monoclinic BiC3(BO3)4 in C2 by ML-r²SCAN+U → max. phonon frequency 1863 cm-1
Al3Hg in Fm-3m by ML-DFT (r2SCAN) → dip position in the reflection spectrum 592 nm
RbMnHfF7 in Cmcm by ML-r²SCAN+U → VB1–VB2 splitting in the spin channel of the VBM 0.002 eV
monoclinic SrZn(YO3)F in P2 by ML-DFT (r2SCAN) → highest longitudinal piezoelectric constant e 0.85 C m⁻²
monoclinic Y4PSeO2 in P2/m by ML-r²SCAN+rVV10 → reflectance at 633 nm 48.7 %
Cs2AgICl6 in I4/mmm by ML-r²SCAN+rVV10 shifted to the HSE06 gap → RI at 589 nm (polarization ⊥ c) 1.52
SrS in Fm-3m, (110) surface by ML-DFT (r2SCAN) → estimated band gap at the surface 2.37 eV
Pd(FrF4)F in P4/n, at 300 K by ML-DFT (r2SCAN) → isochoric heat capacity Cv 2.05 MJ/(m³ K)
hexagonal ScCu3Ga2 in P63/mmc by ML-DFT (r2SCAN) → S-wave velocity V_S 2.76 km s⁻¹
orthorhombic Pd2C in Pnnm by ML-DFT (r2SCAN) → vibrational free energy at 1000 K -324 meV per atom
cubic ordered Mg0.125Hg0.875Se in F-43m by ML-DFT (r2SCAN) → maximum thickness-mode electromechanical coupling coefficient k_t² 0.96 %
orthorhombic BaTbAgTe3 in Cmcm, 300 K by ML-r²SCAN+rVV10 → four-phonon scattering as a percentage of all scattering of heat-carrying phonons 11.6
InSiBiO5 in P21/c by ML-DFT (r2SCAN) → cohesive energy (E_coh) 5.08 eV atom⁻¹
orthorhombic Pt3Ag4Zn2 in Cccm by ML-DFT (r2SCAN) → absorptive part ε_2 of the interband dielectric function averaged from 800 to 2500 nm 30.5
monoclinic Ir4MgSb in Pm by ML-DFT (r2SCAN) → interband imaginary permittivity ε″ at 0.75 eV 45.8
tetragonal ordered AlIn0.5Ga0.5V3 in I-4 by ML-DFT (r2SCAN) → interband imaginary permittivity ε″ at 1.5 eV 24.6
ZrPt12In3 in I23 by ML-DFT (r2SCAN) → interband imaginary permittivity ε″ at 1 eV 29.4
titanium trialuminide (112) deposited on CaSnF6(01-12) by ML-r²SCAN+rVV10 with HSE06 band edges (remark: this method failed a lab check) → p-type Schottky barrier 7.23 eV
triclinic Zr2Te4O11Br2 in P-1 by ML-r²SCAN+rVV10 → ΔE(VB1–VB2) 0.102 eV
Ba2Cu2CoO2Mn2 in I4/mmm by ML-DFT (r2SCAN) → maximum phonon gap 48 cm-1
NaScO2(0001) on top of rhombohedral germanium telluride (11-20) by ML-r²SCAN+rVV10 → shortest distance across the interface 3.10 angstrom
tetragonal GdSc8 in I4/mmm by ML-DFT (r2SCAN) → interband imaginary permittivity ε″ at 1.25 eV 23.7
monoclinic Ba2AuZn6Al in C2/m by ML-DFT (r2SCAN) → dip position in the reflection spectrum 529 nm
orthorhombic VCu4Pd8Rh3 in Pmn21 by ML-DFT (r2SCAN) → estimated band gap with SOC 0.00 eV
hexagonal Hf2SiC in P63/mmc, (10-10) surface by ML-DFT (r2SCAN) → isotropic surface stress f (tensile positive) 1.45 N/m
C12H12BiI3N2 in P-1 by ML-r²SCAN + spin-orbit coupling → linear spin-splitting coefficient for holes 0.0000 eV Å
orthorhombic Rb2MgH4 in Pnma by ML-hybrid DFT (HSE06) → estimated minimum direct band gap 5.22 eV
monoclinic Mo2Pd3WS8O4 in C2/c, 300 K by ML-DFT (r2SCAN) → κ_ph with boundary scattering for 100 nm grains 3.26 W/m·K
Cu3WO6 in R3c by ML-DFT (r2SCAN) → volume 11.8 Å³ per atom
orthorhombic MgAg2In2 in Pmmn by ML-DFT (r2SCAN) → electronic density of states at the Fermi level N(E_F) 0.262 per eV per atom
Y2NiZn4B4 in Fmmm by ML-DFT (r2SCAN) → hyperbolic bandwidth 0.000 eV
Mg5Au4Ag in P4/mmm by ML-DFT (r2SCAN) → volume-normalised absorption cross-section of a small spherical particle in water over 400–700 nm 8.80 μm²/μm³